Values estimated by a neural network for real and hypothetical materials

| Formula | Space group | Case | Method | Remark | Result |
|---|---|---|---|---|---|
| CsUO₂(SeO₃)Cl | P2₁/c | (100) slab | ML-r²SCAN | - | ionization potential 6.85 eV |
| Li3Zn2Be2Al3S10 | P1 | - | ML-DD-r²SCANH with spin-orbit coupling | - | predicted band gap 5.62 eV |
| ordered GeSe₀.₈S₀.₂ | Cc | (010) slab, from the bulk band edges | ML-HSE | - | ionization potential 5.10 eV |
| CrCo₂Si₃ | Pnma | (001) slab | ML-r²SCAN | - | work function 4.52 eV |
| Pnma Sr2Ge(100) on F-43m LiAlSi(110) | - | - | ML-r²SCAN+rVV10 with HSE06 band edges | - | valence offset (film less substrate) -0.13 eV |
| MgSiF₆ | R3̄ | - | ML-r²SCAN, quasi-harmonic to first order | - | mean linear thermal expansion at 300 K by r2SCAN 22.1 10⁻⁶/K |
| Al₂O₃(100) [C2/m] with a ZnP₂(001) [P4₃2₁2] overlayer | - | - | ML-r²SCAN+rVV10 with HSE06 band edges | - | valence offset (film less substrate) 2.91 eV |
| Ag₂CuMnF₆ | Pna2₁ | - | ML-r²SCAN+U | - | formation energy -1.91 eV/atom |
| amorphous Si63Ca17B10Y10 oxynitride with 39% N | - | - | ML-r²SCAN+rVV10 | a learned potential made the glass | formation energy -2.33 eV/atom |
| Be₂AlAg₃TeS₇ | Pc | temperature: 300 | ML-r²SCAN | - | mean lattice thermal conductivity with one isotope of each element at 300 K by the Boltzmann equation in r2SCAN 0.77 W/(m K) |
| CsYSc₄Zr₂N₈ | R3̄m | - | ML-r²SCAN, quasi-harmonic to first order | - | mean linear thermal expansion at 300 K by r2SCAN 9.6 10⁻⁶/K |
| Li2ZnTi3O8 | P4332 | - | ML-r²SCAN | - | predicted band gap 3.45 eV |